formula & functional & remark & conduction band offset (Si0.8Ba0.2O1.8 relative to MoTe2) [eV] \\
\hline
amorphous Si0.8Ba0.2O1.8 on monolayer MoTe2 & ML-r2SCAN with hybrid band edges & a learned potential made the glass; this method failed a lab check & 2.21 \\